Surrogate-model predictions

ML-r²SCAN+rVV10 predicts that CaMoO₄(001) covered by La(111) (remark: this method failed a lab check: a work of adhesion's change between two substrates) has a work of separation of 1.86 J m⁻².
ML-r²SCAN+rVV10 gives Fd3̄m Bi₂Ru₂O₇(100) on top of P4/nmm ZrS(001) a work of separation of 1.66 J m⁻².
ML-r²SCAN+rVV10 gives Imma MgB₇(010) on top of Pm3̄m ScF₃(110) a work of separation of 1.51 J m⁻².
ML-r²SCAN+rVV10 predicts that Pm3̄m LaPb₃(110) on top of Fd3̄m LaPt₂(111) has a work of separation of 2.22 J m⁻².
ML-r²SCAN+rVV10 gives P6̄m2 MoP(101̄1) on top of Fm3̄m Pt(111) a work of separation of 4.19 J m⁻².
ML-r²SCAN+rVV10 predicts that Im3̄m Mo(110) on top of Pmmn Ag₃Sn(021) has a work of separation of 3.01 J m⁻².
ML-r²SCAN+rVV10 predicts that Pm3̄m LuMg(111) on top of P6₃/mmc Ti₂AlN(0001) has a work of separation of 2.84 J m⁻².
ML-r²SCAN+rVV10 gives I4̄2d CuGaTe₂(110) on top of Fm3̄m Na₂Te(111) a work of separation of 0.3 J m⁻².
ML-r²SCAN+rVV10 gives P4/mmm FePt(001) on F-43m BP(110) (remark: this method failed a lab check: work of separation) a work of separation of 4.3 J m⁻².
ML-r²SCAN+rVV10 predicts that Fm3̄m Th(100) on top of Pm3̄n Nb₃Sn(100) has a work of separation of 2.94 J m⁻².
ML-r²SCAN+rVV10 predicts that Fm-3m Ni(111) on Pm-3m ScPd3(100) has a work of separation of 3.89 J m⁻².
ML-r²SCAN+rVV10 gives P4₂/n Zr₃Si(100) on top of I4₁md NbAs(001) a work of separation of 3.91 J m⁻².
ML-r²SCAN+rVV10 predicts that F4̄3m ZnTe(100) on top of R3̄m KPrS₂(101̄4) has a work of separation of 0.61 J m⁻².
ML-r²SCAN+rVV10 gives P3̄m1 SnS₂(0001) on top of F4̄3m CdTe(110) a work of separation of 0.18 J m⁻².
ML-r²SCAN+rVV10 predicts that Fm3̄m Ir(100) on top of Cmc2₁ BaZnF₄(010) (remark: this method failed a lab check: work of separation) has a work of separation of 0.47 J m⁻².
ML-r²SCAN+rVV10 gives C2/c BiVO4(11-1) on I41/a CaMoO4(101) a work of separation of 1.44 J m⁻².
ML-r²SCAN+rVV10 predicts that P6₃/mmc AlTi₄N₃(0001) on top of P4/nmm HfSiS(001) has a work of separation of 3.03 J m⁻².
ML-r²SCAN+rVV10 gives Pm3̄m BaNbO₃(111) on top of P4₁32 Ta₃Al₂C(100) a work of separation of 3.03 J m⁻².
ML-r²SCAN+rVV10 gives P4/nmm TmOI(001) on top of F4̄3m GaP(100) a work of separation of 0.36 J m⁻².
ML-r²SCAN+rVV10 predicts that diamond-structured C(110) covered by Ag(001) (remark: this method failed its lab check) has a work of separation of 2.04 J m⁻².
ML-r²SCAN+rVV10 gives Pm3̄m MgAu(100) on top of Pa3̄ MgSe₂(100) (remark: this method failed a lab check: work of separation) a work of separation of 2.43 J m⁻².
ML-r²SCAN+rVV10 gives Pm3̄m NdCd(110) on top of Fm3̄m Li₂Te(111) (remark: this method failed a lab check: work of separation) a work of separation of 0.78 J m⁻².
ML-r²SCAN+rVV10 predicts that Pmmn Cu3Ge(100) on P63/mmc AgCoO2(10-10) (remark: this method failed a lab check: work of separation) has a work of separation of 1.19 J m⁻².
ML-r²SCAN+rVV10 gives Sr(111) on InTaO4(010) (wolframite structure) (remark: this method failed a lab check: a work of adhesion's change between two substrates) a work of separation of 2.37 J m⁻².